A fitted model's guesses for known or invented materials (not calculations).

When Gd and Pd on each other's sites in Gd2PdO5 (P4/n) (charge: 0) is calculated with ML-r2SCAN, the close anti-site pair energy is 2.9 eV.